Estimates, from a fitted model

Columns: ML-estimated mean atomic volume [Å³]; ML-estimated enthalpy of formation [eV/atom]; ML-estimated linear thermal expansion coefficient [10⁻⁶/K]
SnH14C4Cl2O2: 10.89, -0.44, 29.6
Ti2TaY3Na4O13: 12.87, -3.18, 11.7
TlAgS2 (No. 162): 25.0, -0.18, 8.3
O2PBr6 (No. 225): 29.8, -0.56, 33.4
Bi5Sm9O5: 24.4, -2.23, 14.2
CoSbSe: 18.25, -0.37, 10.4
YRb3Cl6 (No. 14): 34.1, -2.44, 32.1
Gd5Zn6Ca3O16F: 12.93, -2.94, 10.9
Ir6Sn5Si2: 17.62, -0.41, 9.4
YNa3Si3O12: 13.82, -2.62, 15.9
Ru2ClO2I3: 23.2, -0.67, 20.4
nickel dihydride (NiH2): 5.85, 0.01, 15.5
Rb2SbO6: 17.06, -1.19, 35.6
NdNaSiS4 (No. 4): 23.1, -1.61, 16.1
AgAs0.1Sb0.9Se2: 24.4, -0.19, 21.4
HoSi2Pt: 17.49, -0.99, 10.8
MnZn9HgGe2P10: 19.01, -0.32, 9.2
Fe2Sr10ClF25 (No. 227): 15.23, -3.83, 16.0
CoCsNa2F6: 14.89, -2.74, 24.7
NiPdEuF4: 13.96, -2.70, 15.3
Sb0.02Ni0.98O: 9.18, -1.25, 11.1
RbF0.03Br0.97: 40.2, -2.04, 38.9
In2Cs2Sb3: 39.8, -0.42, 21.9
NaSi18C14O40: 15.70, -2.16, 9.7
Tl2EuGeS5: 25.9, -0.94, 15.8
CuTiGe: 14.55, -0.45, 13.2
MgP2H2O6: 11.49, -2.24, 15.4
SnNi3Na3BrO9: 12.49, -1.39, 21.7
NiK6Se4: 32.5, -1.12, 28.2
Sm7VSe8F4: 21.5, -2.65, 12.4
Te3SO8: 14.34, -1.20, 15.8
PtC5N2Cl4O16: 15.54, -0.55, 26.9